Formula, Space group, Theory, Result
La2CaPt2, Cmmm, ML-DFT-r2SCAN, bare plasma frequency ωpl 3.4 eV
MgPdS2, P4/mmm, ML-r2SCAN+rVV10, predicted band gap 0.0 eV
K2CdSb(SH)S3, P-1, ML-r2SCAN+rVV10, heat of formation -0.9 eV per atom
CaPt2In, I4/mmm, ML-DFT-r2SCAN, predicted band gap 0.0 eV